# Estimates from a network trained on simulations for known or invented materials (not first-principles results)

Crystal; Space group; System; Functional; Remark; Result
CsGaAl2Cl8; R-3; (10-14) surface; ML-r2SCAN+rVV10; -; γ_surf 0.1 J m⁻²
hexagonal strontium hafnium sulfide; P6mm; Sr/Hf site exchange, charge: 0; ML-r2SCAN meta-GGA; -; energy cost of swapping two nearby atoms 2.3 eV
Ca2Mg4Ge3O12; P-1; -; ML-r2SCAN0; -; high-frequency dielectric constant ε∞ 2.9
cubic Ni2CuGa; Fm-3m; Ni/Cu site exchange, charge: 0; ML-r2SCAN meta-GGA; -; energy cost of swapping two nearby atoms 0.3 eV
rhombohedral In3Mo4Se8(10-11) surface; R-3m; -; ML-r2SCAN meta-GGA; -; vacuum work function 4.6 eV
Na2MgUS4; P2/m; -; ML-r2SCAN meta-GGA; -; effective mass of holes 3 m_0
tetragonal La5TaIn4; P4/mmm; -; ML-r2SCAN meta-GGA; -; bulk modulus 51 GPa
Ba5Sb4; Cmce; Ge on Sb's site; ML-HSE06 hybrid DFT; further charges may be stable; (0/1−) defect level above the top of the valence band 0.1 eV
K2Ba6Ge4Te5; P1; -; ML-r2SCAN meta-GGA; -; optical dielectric constant calculated with r2SCAN 6.5
VIr3 contact on diamond(111); -; -; ML-r2SCAN meta-GGA; -; interfacial energy γ 3.9 J m⁻²
amorphous Sr0.45Si0.42P0.13O0.983N0.421; -; -; ML-r2SCAN+rVV10; a learned potential made the glass; gravimetric density 3.7 g cm⁻³
orthorhombic Ca4MgAl3(010) surface; Pbcm; -; ML-r2SCAN meta-GGA; -; γ_surf 0.7 J m⁻²
Mo3Pb/HfO2, with 7 O/nm² at the interface; -; -; ML-r2SCAN meta-GGA; "a learned potential made the glass; this method failed a lab check"; effective work function of the metal on the dielectric 4.6 eV
orthorhombic SrCu4Al; Cmmm; -; ML-r2SCAN meta-GGA; -; free-carrier plasma frequency 6.2 eV
tetragonal TaNb9O(112) surface; P4/mmm; -; ML-r2SCAN meta-GGA; -; vacuum work function 4.2 eV
amorphous Ge42Sb13Ga13Se17S15; -; -; ML-r2SCAN+D3; a learned potential made the glass; estimated band gap excluding tail states 1.3 eV
CuSc3O8; P21/c; -; ML-r2SCAN meta-GGA; -; static relative permittivity 23
crystalline Ta3NbC4/SiO2; -; -; ML-r2SCAN meta-GGA; a learned potential made the glass; work of separation with slabs frozen at the interface geometry 1.0 J m⁻²
orthorhombic YbPd2Si(112) surface; Pnma; -; ML-r2SCAN meta-GGA; -; γ_surf 1.3 J m⁻²
rhombohedral Sc(BSe3)3·3H2O; R-3; -; ML-r2SCAN+rVV10; -; effective mass of holes 2.2 m_0
stack with a mixed oxide of indium (50%) and scandium (50%) between amorphous SiO2 and amorphous HfO2; -; -; ML-r2SCAN meta-GGA; "a learned potential made the glass; this method failed a lab check; the HfO2 is largely crystalline"; gate threshold voltage shift -0.12 V
AlB2-type YSi2(10-10)/hexagonal InN(11-20) interface; -; -; ML-r2SCAN+rVV10 with HSE06 band edges; this method failed a lab check; Schottky barrier Φn -0.9 eV
Ta10Ge6Sn; P-31m; (0001) surface; ML-r2SCAN meta-GGA; -; vacuum work function 4.0 eV
monoclinic TlNbO4; C2/m; W dopant on a Nb site; ML-DD-RSH-CAM; further charges may be stable; (1+/0) defect level above the top of the valence band 3.8 eV